Machine-learning estimates, not calculations

| Crystal | Theory | Remark | Result |
|---|---|---|---|
| CsCl-type NdZn(110)/orthorhombic PtGeSe(010) stack | ML-estimated r2SCAN+rVV10 | this method failed a lab check: work of separation | work of separation (WoS) 2.01 J m-2 |
| hexagonal Nb4AlC3(0001)/cubic GaAs(100) stack | ML-estimated r2SCAN+rVV10 | this method failed a lab check: work of separation | work of separation (WoS) 2.9 J m-2 |
| hexagonal TaB2(10-11)/tetragonal BaTe3(100) stack | ML-estimated r2SCAN+rVV10 | this method failed a lab check: work of separation | work of separation (WoS) 1.38 J m-2 |
| MoSi2-type TaNi2(112)/cubic KCl(100) stack | ML-estimated r2SCAN+rVV10 | this method failed a lab check: work of separation | work of separation (WoS) 1.25 J m-2 |
| Co(0001) on C(0001) (graphite structure) | ML-estimated r2SCAN+rVV10 | this method failed its lab check | interfacial cleavage energy 0.3 J m-2 |
| tetragonal CuAl2(110)/trigonal CaMg2Bi2(10-11) stack | ML-estimated r2SCAN+rVV10 | this method failed a lab check: work of separation | work of separation (WoS) 1.06 J m-2 |
| cubic Ir(110)/hexagonal PtSb(10-11) stack | ML-estimated r2SCAN+rVV10 | - | work of separation (WoS) 3.63 J m-2 |
| tetragonal Rb2HgO2(001)/hexagonal CdS(10-10) stack | ML-estimated r2SCAN+rVV10 | - | work of separation (WoS) 0.28 J m-2 |
| tetragonal Sn(101)/antifluorite K2S(110) stack | ML-estimated r2SCAN+rVV10 | this method failed a lab check: work of separation | work of separation (WoS) 0.7 J m-2 |
| TaN(10-10) [P-6m2]/orthorhombic Sb2S3(100) stack | ML-estimated r2SCAN+rVV10 | this method failed a lab check: work of separation | work of separation (WoS) 0.42 J m-2 |
| film of Ba(110) on Mo-terminated Mo3Si(110) | ML-estimated r2SCAN+rVV10 | this method has passed no lab check, and failed one on pairs that react | interfacial cleavage energy 2.26 J m-2 |
| film of Na(110) on Sb2O3(100) | ML-estimated r2SCAN+rVV10 | this method failed a lab check: a work of adhesion's change between two substrates | interfacial cleavage energy 0.42 J m-2 |
| rhombohedral KDyS2(10-14)/cubic ZnSe(110) stack | ML-estimated r2SCAN+rVV10 | - | work of separation (WoS) 0.56 J m-2 |
| half-Heusler HoNiSb(110)/SnSe(100) [Pnma] stack | ML-estimated r2SCAN+rVV10 | - | work of separation (WoS) 1.06 J m-2 |
| Ru(0001) on Ta-ended Ta2N(10−11) (ε-Fe2N structure) | ML-estimated r2SCAN+rVV10 | this method has passed no lab check, and failed one on pairs that react | interfacial cleavage energy 5.41 J m-2 |
| fcc Al(110)/monoclinic In2Ge2O7(111) stack | ML-estimated r2SCAN+rVV10 | this method failed a lab check: work of separation | work of separation (WoS) 2.66 J m-2 |
| monoclinic Cu2GeSe3(010)/monoclinic Cu2SiSe3(010) stack | ML-estimated r2SCAN+rVV10 | - | work of separation (WoS) 1.08 J m-2 |
| Fm-3m Ir(111) on Fd-3m LiGa(100) | ML-estimated r2SCAN+rVV10 | - | work of separation (WoS) 3.37 J m-2 |
| cubic LaCd(100)/tetragonal CuAu(110) stack | ML-estimated r2SCAN+rVV10 | - | work of separation (WoS) 2.72 J m-2 |
| hexagonal NbAu2(10-10)/α-Po(100) stack | ML-estimated r2SCAN+rVV10 | - | work of separation (WoS) 2.38 J m-2 |
| I4/mmm MoSi2(101) on Cmcm NiB(110) | ML-estimated r2SCAN+rVV10 | - | work of separation (WoS) 3.39 J m-2 |
| rhombohedral Ni3Se2(01-12)/pyrochlore Ca2Ta2O7(110) stack | ML-estimated r2SCAN+rVV10 | this method failed a lab check: work of separation | work of separation (WoS) 0.47 J m-2 |
| monoclinic As2Te3(001)/trigonal BaMg2Bi2(10-11) stack | ML-estimated r2SCAN+rVV10 | - | work of separation (WoS) 0.46 J m-2 |
| cubic PtSn2(111)/α-MoB(001) stack | ML-estimated r2SCAN+rVV10 | - | work of separation (WoS) 1.67 J m-2 |
| cubic LaMg2(100)/rhombohedral GeTe(11-20) stack | ML-estimated r2SCAN+rVV10 | this method failed a lab check: work of separation | work of separation (WoS) 2.21 J m-2 |
| P63/mmc Er(10-10) on Fm-3m KBr(110) | ML-estimated r2SCAN+rVV10 | this method failed a lab check: work of separation | work of separation (WoS) 0.48 J m-2 |
| bcc Nb(110)/cubic LaPb3(110) stack | ML-estimated r2SCAN+rVV10 | - | work of separation (WoS) 2.2 J m-2 |
| Fm-3m TaN(100) on Fd-3m Ti2C(111) | ML-estimated r2SCAN+rVV10 | - | work of separation (WoS) 4.37 J m-2 |
| orthorhombic Pt2Ge3(100)/tetragonal Sr2ZnN2(110) stack | ML-estimated r2SCAN+rVV10 | this method failed a lab check: work of separation | work of separation (WoS) 1.81 J m-2 |
| trigonal Ni2In3(01-11)/monoclinic Cu2SiSe3(010) stack | ML-estimated r2SCAN+rVV10 | this method failed a lab check: work of separation | work of separation (WoS) 1.13 J m-2 |
| rhombohedral Ga2O3(10-11)/rhombohedral AgInO2(11-20) stack | ML-estimated r2SCAN+rVV10 | - | work of separation (WoS) 1.3 J m-2 |
| tetragonal Ta5Ge3(110)/fcc Au(110) stack | ML-estimated r2SCAN+rVV10 | - | work of separation (WoS) 3.3 J m-2 |